Al on Si's site in Si3N4 (P63/m) was studied in an ML model of the study of a defect (r2SCAN, against HSE06's band edges) (remark: further charges may be stable), where its E_f(defect) at E_F = (E_V + E_C)/2 for the most favorable chemical potentials equals -0.08 eV.
A Sb dopant on a Be site (SbBe) in tetragonal HgBeSe₂ (I4̄2d, No. 122) (in the growth that favours it most) was studied in ML-r2SCAN with HSE06 band edges (remark: further charges may be stable), where its defect formation energy at mid-gap equals 1.11 eV.
A Cu dopant on an Al site (CuAl) in tetragonal Al₂BiP (I4̄2d, No. 122) was studied in an ML model of the study of a defect (r2SCAN+rVV10, against HSE06's band edges) (remark: further charges may be stable), where its E_f(defect) at E_F = (E_V + E_C)/2 for the most favorable chemical potentials equals 2.06 eV.
Within ML-r2SCAN+rVV10 with HSE06 band edges, a vacant Ba site (VBa) in cubic RbBaHgSb (F4̄3m, No. 216) (in the growth that favours it most) (remark: further charges may be stable) is found to have a defect formation energy at mid-gap of 0.94 eV.
Within an ML model of the study of a defect (r2SCAN, against HSE06's band edges), a Pt dopant on a Ge site (PtGe) in monoclinic BeGeAsP (Cc, No. 9) (remark: further charges may be stable) is found to have an E_f(defect) at E_F = (E_V + E_C)/2 for the most favorable chemical potentials of 2.47 eV.
A vanadium dopant on a P site in monoclinic IrP₂ (P2₁/c, No. 14) (in the growth that favours it most) was studied in ML-r2SCAN with HSE06 band edges (remark: further charges may be stable), where its defect formation energy at mid-gap equals 2.55 eV.
A Sn dopant on a Bi site (SnBi) in cubic Y₃Au₃Bi₄ (I4̄3d, No. 220) (in the growth that favours it most) was studied in ML-r2SCAN+rVV10 with HSE06 band edges (remark: further charges may be stable), where its defect formation energy at mid-gap equals 0.26 eV.
Within ML-r2SCAN with HSE06 band edges, a native O interstitial (Oᵢ) in triclinic C₂₂H₁₄O (P1̄, No. 2) (in the growth that favours it most) (remark: further charges may be stable) is found to have a defect formation energy at mid-gap of 1.50 eV.
A Si dopant on a B site (SiB) in monoclinic BeB₁₀C₄ (C2, No. 5) (in the growth that favours it most) was studied in ML-r2SCAN with HSE06 band edges (remark: further charges may be stable), where its defect formation energy at mid-gap equals 2.01 eV.
A vacant Si site (VSi) in tetragonal SiB₂S (I4̄2d, No. 122) (in the growth that favours it most) was studied in ML-r2SCAN+rVV10 with HSE06 band edges (remark: further charges may be stable), where its defect formation energy at mid-gap equals 3.50 eV.
Within ML-r2SCAN with HSE06 band edges, a native Zn interstitial (Znᵢ) in monoclinic Zn₂Mo₃P₂O₁₆ (C2, No. 5) (in the growth that favours it most) (remark: further charges may be stable) is found to have a defect formation energy at mid-gap of 0.43 eV.
A Be interstitial defect (Beᵢ) in monoclinic TeSeO₄ (Cc, No. 9) (in the growth that favours it most) was studied in ML-r2SCAN with HSE06 band edges (remark: further charges may be stable), where its defect formation energy at mid-gap equals 2.29 eV.